These calculated values have been blurred a little, so none is exact.

What does approximate DFT (r2SCAN) give for the segregation energy normalised per defect of a Σ13(510) grain boundary in Mo with C for its tight atom? about -1.12 eV.
The approximate r2SCAN (Ansatz, on a learned potential's structure, mesh ang: 32) number for the segregation energy normalised per defect of the B-doped W Σ19(116) grain boundary (dopants in interstitial positions 1 and 2) is about -3.6 eV.
With approximate LDA (Quantum ESPRESSO, on a learned potential's structure, mesh ang: 31), the segregation energy normalised per defect for a Σ5(210) GB in Mo with interstitial S at site 2 is about -2.20 eV.
The approximate DFT (r2SCAN) segregation energy normalised per defect for a Ru (31-40) GB with C segregated to interstitial site 1 and O to interstitial site 2 is -0.94 eV.
In the approximate r2SCAN (Ansatz, relaxing) description of a Σ7(123) grain boundary in Ir with Cl for its tight atom, the segregation energy normalised per defect is -1.52 eV.
In the case of a (10-15) grain boundary in Ru with O in hole 2 and C for its roomy atom and S for its tight atom, the segregation energy normalised per defect from approximate DFT (r2SCAN) is about -1.53 eV.
